{"compound": "Li3YHNCl3F", "space_group": "No. 8", "method": "ML-r²SCAN+D4", "bulk modulus K [GPa]": 30.2}
{"compound": "La3NiBi", "space_group": "No. 62", "method": "ML-r²SCAN+rVV10", "plasma frequency [eV]": 1.44}
{"compound": "iridium oxide (110)/zirconium trisulfide monolayer", "method": "ML-r²SCAN+rVV10 with HSE06 band edges", "remark": "this method failed a lab check", "n-type Schottky barrier height [eV]": 0.75}
{"compound": "magnesium chloride (0001) on a calcium selenide (100) substrate, coincidence cell 2", "method": "ML-r²SCAN+rVV10", "remark": "this method failed a lab check", "separation work [J/m²]": 0.21}
{"compound": "non-crystalline Ge23Sb21Te56", "method": "ML-r²SCAN with HSE06's shift", "remark": "a learned potential made the glass; this method failed a lab check", "estimated E_g (Tauc) [eV]": 0.53}
{"compound": "Y2Co5AlB2", "space_group": "P4/mbm", "method": "ML-DFT (r2SCAN)", "estimated E_gap [eV]": 0.00}
{"compound": "MoMnPd", "space_group": "I4mm", "method": "ML-DFT (r2SCAN)", "estimated E_gap [eV]": 0.00}
{"compound": "lanthanum tristannide (100) on top of t-ZrO2 (100), coincidence cell 3", "method": "ML-r²SCAN+rVV10 with HSE06 band edges", "remark": "this method failed a lab check", "n-type Schottky barrier height [eV]": 1.17}